Machine-learning estimates, not calculations

{"compound": "monoclinic hafnium(IV) oxide", "space_group": "#14", "system": "lutetium–oxygen defect pair (Lu_Hf–O_i)", "method": "ML-HSE06", "E_bind (neutral pair from neutral constituents, energy released on pairing) [eV]": 1.04}